compound  symmetry  case  method  remark  result
Bi3I8 in bilayer form  -  -  ML-r2SCAN+rVV10  this method failed a lab check  work of separation 0.20 J/m²
In0.125Ga0.875N/Al0.8125Ga0.1875N on Al0.0625Ga0.9375N(0001)  -  -  ML-HSE06+SOC  this method failed a lab check  electron barrier from the first layer into the second 1.4 eV
Pd (001)–TaB (111) interface  -  -  ML-r2SCAN+rVV10  this method failed a lab check  work of separation 4.8 J/m²
MnY2HfO6  R3  -  ML-r2SCAN+U and HSE06  -  static permittivity 16
Bi5Te5S2(2 0 -3)  C2/m  -  ML-r2SCAN+rVV10  -  work function 4.2 eV
SrCaSi  Pnma  P on Si's site  ML-r2SCAN with HSE06 band edges  further charges may be stable  transition level above valence band (+1/0) 0.9 eV
cubic antiperovskite K3AuO (110) covered by cubic GaSb (110)  -  -  ML-r2SCAN+rVV10 with HSE06 band edges  -  valence offset (film less substrate) 0.1 eV
ScMg2Ga2(1 0 2)  P4/nmm  -  ML-r2SCAN  -  surface energy 0.9 J/m2
K5Rb3Na2Br10  Cmcm  -  ML-HSE06  -  predicted band gap 5.4 eV
ordered Mg0.5Zn0.5Pd  P6_3/mmc  -  ML-r2SCAN  -  shear modulus 36 GPa
Heusler Rh2HfAl  -  -  ML-r2SCAN  -  mean linear thermal expansion at 300 K 9 ppm/K
SrErB2PSe8  P-1  -  ML-r2SCANh  without LO-TO splitting  top optical phonon 777 cm-1